Estimates from a network trained on simulations for materials that may not exist

Calculations on PtBi2 on AlN(0001) with ML-r²SCAN with HSE06 band edges (remark: this method failed a lab check) yield an electron injection barrier of 2.53 eV.
Calculations on glassy Ge19Se25Si56 with ML-r²SCAN+rVV10 (remark: a learned potential made the glass) yield a per-atom formation energy of -0.01 eV atom⁻¹.
Calculations on the (11-1) surface plane of monoclinic Na3AcBr6 (space group P21/c, #14) with ML-r²SCAN+rVV10 yield a surface energy per unit area of 0.28 J/m².
Calculations on monoclinic PdSnSe4 (space group P2/c, #13) with ML-HSE06+D3 yield an estimated bandgap energy of 0.26 eV.